Estimates, from a fitted model

For each compound: ML-estimated band gap [electronvolts]; ML-estimated thermal conductivity [W m⁻¹ K⁻¹]; ML-estimated elastic modulus [GPa]; ML-estimated linear thermal expansion coefficient [10⁻⁶/K]; ML-estimated Debye temperature [kelvins]
Co0.02Ga0.98N: 3.06 81 274 3.9 620
Be0.95Zn0.05GeAs2: 1.44 24.1 126 6.4 400
Ca2H3I: 3.21 2.95 62 20.2 330
Al0.1Ga1.9HgTe4: 1.32 1.07 46.1 9.7 180
Al0.15Ga0.85Sb: 0.89 12.1 80 6.3 270
SrLa2Sn3S10: 1.72 0.73 70 13.4 280
MnSiSb2: 0.80 7.2 64 8.3 230
Tm4Mn3V2O14: 1.61 2.35 155 8.2 420
Na3GdI6: 3.48 0.65 16.9 32.2 130
CuAs0.8B0.2Se: 1.18 1.21 69 11.5 250
Ba2ZnTeO6: 3.66 3.11 149 13.3 380
Cs5Sb5S12: 2.33 0.87 19.8 28.1 140
Gd3.25Sc0.75S6: 1.83 1.23 92 12.2 290
RbLi3HoSb3S8: 1.82 0.72 47.1 19.8 240
SrCaN2: 0.90 3.20 81 15.9 360
Ba2HgAs2: 0.66 0.93 55 15.3 180
Cs3NaCuBr6: 2.06 0.476 15.4 33.0 120
cubic Cu0.95Pd0.05I (F-43m): 2.64 1.35 37.7 13.8 170
CsMgRhSe3: 1.16 0.88 31.7 20.6 160
ZrS1.9O0.1: 1.84 5.5 64 12.9 270
tetragonal ZnInGaSe0.1Te3.9 (I-4): 1.56 1.90 48.3 9.7 200
As2O2.55S0.45: 3.48 2.07 32.8 31.7 240
Sr3Ag2Sn2Se8: 1.60 0.56 49.9 15.7 200
cubic Zn0.23Cd0.77Te (F-43m): 1.62 2.75 42.5 6.1 170